# Learned estimates of DFT results for known or invented materials

ML-r2SCAN meta-GGA gives the neutral P vacancy in P2O5 (#15) (phosphorus chemical potential at its upper limit) an E_f of 12.1 eV.
ML-r2SCAN+rVV10 predicts that a neutral Mg vacancy in Rb2Mg2HgTe3S (R3m) (Mg-rich) has an E_f of 3.9 eV.
ML-r2SCAN meta-GGA predicts that the neutral N vacancy in Ga2AlN3 (#36) (nitrogen chemical potential at its upper limit) has an E_f of 4.6 eV.
ML-r2SCAN meta-GGA predicts that the neutral Sb vacancy in RbSb (#19) (antimony chemical potential at its upper limit) has an E_f of 1.4 eV.
ML-r2SCAN+rVV10 predicts that the neutral Ga vacancy in ordered Ga0.75Al0.25Sb (#121) (gallium chemical potential at its upper limit) has an E_f of 2.4 eV.
ML-r2SCAN+rVV10 predicts that the neutral Bi vacancy in YBiCoS5 (#26) (bismuth chemical potential at its upper limit) has an E_f of 2.3 eV.
ML-r2SCAN meta-GGA gives the neutral Ge vacancy in Ti6Cu16Si2GeIr5 (#187) (germanium chemical potential at its upper limit) an E_f of 1.7 eV.
ML-r2SCAN+U gives a neutral O vacancy in LiCoPaO4 (Imma) (O-rich) an E_f of 5.8 eV.
ML-r2SCAN meta-GGA gives the neutral O vacancy in Ca2VO4 (#62) (oxygen chemical potential at its upper limit) an E_f of 5.8 eV.
ML-r2SCAN+rVV10 predicts that the neutral Te vacancy in ZnGa2Te4 (#82) (tellurium chemical potential at its upper limit) has an E_f of 2.4 eV.
ML-r2SCAN meta-GGA gives a neutral Al vacancy in AlHf2O3 (Pmmn) (Al-rich) an E_f of 1.1 eV.
ML-r2SCAN meta-GGA gives the neutral Zn vacancy in ZnSb2(P2O7)3 (#14) (zinc chemical potential at its upper limit) an E_f of 8.8 eV.
ML-r2SCAN meta-GGA predicts that the neutral O vacancy in SrSiO3 (#33) (oxygen chemical potential at its upper limit) has an E_f of 5.8 eV.
ML-r2SCAN+U gives the neutral O vacancy in LiNi2P3O10 (#11) (oxygen chemical potential at its upper limit) an E_f of 4.6 eV.
ML-r2SCAN meta-GGA predicts that the neutral O vacancy in CaNiO4 (#4) (oxygen chemical potential at its upper limit) has an E_f of 0.3 eV.
ML-r2SCAN meta-GGA predicts that the neutral C vacancy in SeOC (#14) (carbon chemical potential at its upper limit) has an E_f of 1.1 eV.
ML-r2SCAN meta-GGA predicts that a neutral O vacancy in KCo3O6 (R3) (O-rich) has an E_f of 2.0 eV.
ML-r2SCAN meta-GGA gives the neutral Ag vacancy in Ca3AgZn3 (#12) (silver chemical potential at its upper limit) an E_f of 0.9 eV.
ML-r2SCAN meta-GGA predicts that the neutral O vacancy in SrCuO2 (#123) (oxygen chemical potential at its upper limit) has an E_f of 2.3 eV.
ML-r2SCAN+rVV10 gives the neutral Se vacancy in CsRbMoSeS2 (#12) (selenium chemical potential at its upper limit) an E_f of 3.1 eV.
ML-r2SCAN meta-GGA gives the neutral Al vacancy in Li6Al2Si (#164) (aluminum chemical potential at its upper limit) an E_f of 1.3 eV.
ML-HSE06 hybrid DFT gives the neutral O vacancy in KNbTeO6 (#74) (oxygen chemical potential at its upper limit) an E_f of 2.2 eV.
ML-r2SCAN meta-GGA gives a neutral In vacancy in Hf2InBi (P63/mmc) (In-rich) an E_f of 2.4 eV.
ML-r2SCAN+rVV10 gives the neutral Cl vacancy in C2H2CdClN3 (#5) (chlorine chemical potential at its upper limit) an E_f of 3.5 eV.